# Surrogate-model predictions for possibly hypothetical materials

Formula, Space group, System, Functional, Remark, Result
Au4Cu5Pd, No. 123, (111) surface plane, ML-RPBE, -, E_ads(H) from RPBE -0.1 eV
ZnB2Se4, I-4, (100) surface, ML-r²SCAN+rVV10, -, E_vac − E_VBM 5.7 eV
interface between LaIr5 and 4H-SiC (0001), -, -, ML-DFT (r2SCAN), -, interface energy per unit area 0.1 J/m2
YNbSi, Pnma, -, ML-DFT (r2SCAN), -, bulk modulus B0 108 GPa
Hf3Y2N6, No. 12, temperature: 300, ML-DFT (r2SCAN), -, "average LTC at 300 K excluding isotope scattering, from r2SCAN Boltzmann transport calculations 7 W m-1 K-1"
WRhGaV5, No. 107, -, "ML-r²SCAN, quasi-harmonic to first order", -, r2SCAN-calculated average linear thermal expansivity at T = 300 K 7 10⁻⁶/K
SbInTe, No. 164, (01-13) surface plane, ML-RPBE, -, E_ads(H) from RPBE 0.3 eV
Ca2MgMn2O8·2H2O, No. 2, -, ML-r²SCAN+U, -, conduction-band effective mass 5 m₀
GeS2O6Br2, P21/c, -, ML-r²SCAN and r²SCAN+rVV10, -, ε(0) 8
Ti2KSbO6, No. 147, -, ML-DFT (r2SCAN), -, predicted band-gap energy 3.0 eV
Ni2ZnCaO6, No. 176, "neutral oxygen vacancy defect (VO), O-rich limit", ML-DFT (r2SCAN), -, E_f 1.6 eV
junction between ZnO and AlxGa1−xN (x = 0.1875) (substrate: ZnO(0001)), -, -, ML-HSE06 + spin-orbit coupling, this method failed a lab check, valence band offset Ev(ZnO) − Ev(Al0.1875Ga0.8125N) 0.1 eV
junction between InxGa1−xSb (x = 0.125) and In0.125Al0.125Ga0.75Sb (substrate: GaSb(001)), -, -, ML-HSE06 + spin-orbit coupling, this method failed a lab check, conduction band offset Ec(In0.125Al0.125Ga0.75Sb) − Ec(In0.125Ga0.875Sb) 0.1 eV
amorphous Ge11S9Sb41Te39, -, -, an ML model of a learned potential, -, mass density (ρ) 5.7 g/cm3
crystalline ScTa–Al2O3 interface, -, -, ML-DFT (r2SCAN), a learned potential made the glass, work of adhesion Wad for rigid separation 4.3 J/m2
Zr3Mo–SiO2 interface, -, -, ML-DFT (r2SCAN), a learned potential made the glass; this method failed a lab check, "Φm,eff 3.6 eV"